Predictions of a model fitted to DFT for known or invented materials:

[ML-r²SCAN] Cu2Rb3Y3 in #63: E-modulus = 17 GPa
[ML-r²SCAN+U] cobalt(II) arsenate hydroxide in #8: E-modulus = 98 GPa
[ML-GGA-PBEsol] C7Hf4Sc4 in #10: E-modulus = 289 GPa
[ML-r²SCAN] AlCGe6SnY12 in #24: E-modulus = 111 GPa